orthorhombic ZnCu$_{2}$Sc$_{5}$ (Pbam) was studied in ML-DFT-r2SCAN, where its DOS at the Fermi level (SOC included) equals 0.77 per eV per atom.

Within ML-DFT-r2SCAN, monoclinic Hf$_{2}$Lu$_{4}$C$_{5}$ (C2/m) is found to have a DOS at the Fermi level (SOC included) of 0.210 per eV per atom.

Within ML-DFT-r2SCAN, monoclinic AgNi$_{8}$Mg$_{3}$ (Cm) is found to have a DOS at the Fermi level (SOC included) of 0.80 per eV per atom.

orthorhombic Cu$_{13}$Pa$_{3}$Li$_{3}$Se$_{18}$ (Imm2) was studied in ML-r2SCAN+rVV10, where its DOS at the Fermi level (SOC included) equals 0.412 per eV per atom.

hexagonal Ti$_{4}$SbC$_{2}$Bi (P-6m2) was studied in ML-DFT-r2SCAN, where its DOS at the Fermi level (SOC included) equals 0.643 per eV per atom.

Within ML-DFT-r2SCAN, cubic Nb$_{2}$Mn$_{5}$Ta$_{10}$Y$_{4}$ (F-43m) is found to have a DOS at the Fermi level (SOC included) of 0.81 per eV per atom.

Within ML-DFT-r2SCAN, tetragonal Rh$_{2}$InHf$_{3}$ (P4mm) is found to have a DOS at the Fermi level (SOC included) of 0.609 per eV per atom.

hexagonal IrAl$_{3}$Mn$_{10}$Hf$_{2}$ (P6$_{3}$mc) was studied in ML-DFT-r2SCAN, where its DOS at the Fermi level (SOC included) equals 0.67 per eV per atom.